ML-r2SCAN meta-GGA predicts that CoNbP<sub>2</sub>(0 1 1) surface (space group Pnma, No. 62) has a work function of 4.95 eV.

ML-r2SCAN meta-GGA predicts that AlCaGe (space group P-6m2, No. 187) has a phonon-limited resistivity at 300 K of 56 μΩ cm.

ML-r2SCAN+rVV10 with HSE06 band edges gives fluorine on the tellurium site in molybdenum(IV) telluride (space group P-6m2, No. 187) (at the chemical potential limit most favorable to the defect) (remark: further charges may be stable) a formation energy with Fermi level in mid gap of 1.79 eV.

ML-r2SCAN+rVV10 gives CrAc<sub>3</sub>Na<sub>4</sub>S<sub>8</sub> (space group R-3m, No. 166) a formation energy of -1.86 eV/atom.

ML-HSE06 hybrid DFT predicts that H<sub>4</sub>Si<sub>3</sub>O<sub>4</sub>(1 0 0) surface (space group P2<sub>1</sub>/c, No. 14) (from the bulk band edges) has an ionization energy of 8.05 eV.

ML-r2SCAN meta-GGA predicts that La3ThSc2C5 (space group P-3m1) has a shear modulus of 37.9 GPa.

ML-r2SCAN meta-GGA gives the interface between Ti<sub>3</sub>SiC<sub>2</sub> and CdTe (001) an interface energy of -0.87 J/m².

ML-r2SCAN with HSE06 band edges gives aluminum on the zinc site in ZnMg<sub>2</sub>P<sub>2</sub> (space group P3m1, No. 156) (remark: further charges may be stable) a transition level above valence band (+1/0) of 1.64 eV.

ML-PBEsol with spin–orbit coupling gives NiTa<sub>2</sub>C (space group P6<sub>3</sub>/mmc, No. 194) a phonon-limited resistivity at 300 K of 49 μΩ cm.

ML-r2SCAN+rVV10 gives ZnKAs (space group P6<sub>3</sub>/mmc, No. 194) (remark: without LO-TO splitting) a highest zone-center phonon frequency of 241 cm-1.

ML-r2SCAN meta-GGA predicts that Nb3Sn on amorphous SiO2 (remark: a learned potential made the glass; this method failed a lab check) has an effective work function of 4.25 eV.

ML-r2SCAN+U and HSE06 predicts that NiBi2B2O7 (space group P6522) has a static dielectric constant of 21.6.

ML-r2SCAN meta-GGA predicts that the GaLa/SiO<sub>2</sub> interface (remark: a learned potential made the glass) has a unrelaxed work of separation of 2.10 J/m².

ML-r2SCAN meta-GGA predicts that ZrNbNi2 (space group Fm-3m) has a shear modulus of 30.9 GPa.

ML-r2SCAN+rVV10 predicts that P and Mn on each other's sites in Mn12P5 (space group I4/m) (charge: 0) has an energy to exchange two nearby atoms of 2.60 eV.

ML-r2SCAN+rVV10 with HSE06 band edges gives the AlF<sub>3</sub> (01-12)/NaTlO<sub>2</sub> (10-14) heterojunction a valence offset (film less substrate) of -5.32 eV.